Estimated by a model fitted to DFT

Q: What does estimated HSE06 give for an As atom occupying an O site next to a Cu_i interstitial in monoclinic HfO2?
A: The binding energy of the +8 complex is -1.58 eV.

Q: What does ML-HSE06 give for Sn at a site normally held by Ga directly beside Se on the N sublattice in wurtzite GaN?
A: The Fermi-level-dependent binding energy at the valence band's top is -0.85 eV.

Task: estimate the estimated r2SCAN result for Sr migration by the interstitial mechanism in Al2O3 [C2/m] (θ-phase, charge +2).
Answer: migration barrier 1.09 eV

Q: What does ML-estimated HSE06 give for B occupying one Si site paired with F substituting for C at nearest-neighbour distance in 4H-SiC?
A: The binding energy when E_F lies at the conduction band's bottom is 1.25 eV.